{"formula": "TeN2", "sg": "Pbam", "xc": "ML-r2SCAN+rVV10", "CBM effective mass [mₑ]": 0.51}